A fitted model's guesses for real and hypothetical materials (not first-principles results)

When an amorphous SiO$_2$–HfO$_2$ dielectric stack incorporating a layer of B–In–O with cation fractions of 75% B and 25% In is calculated with ML-r2SCAN (remark: a learned potential made the glass; this method failed a lab check; the HfO2 is largely crystalline), the change in threshold voltage is -0.127 V. When amorphous SiO2/HfO2 with an oxide layer of 75% Pm and 25% Mo is calculated with ML-r2SCAN (remark: a learned potential made the glass; this method failed a lab check; the HfO2 is largely crystalline), the change in threshold voltage is -0.423 V. We ran ML-r2SCAN on an amorphous SiO$_2$–HfO$_2$ dielectric stack incorporating a layer of Cs–W–O with cation fractions of 50% Cs and 50% W (remark: a learned potential made the glass; this method failed a lab check; the HfO2 is largely crystalline) and found that its change in threshold voltage is -1.230 V. We ran ML-r2SCAN on an amorphous SiO$_2$–HfO$_2$ dielectric stack incorporating a layer of Gd–La–O with cation fractions of 75% Gd and 25% La (remark: a learned potential made the glass; this method failed a lab check; the HfO2 is largely crystalline) and found that its change in threshold voltage is -0.506 V.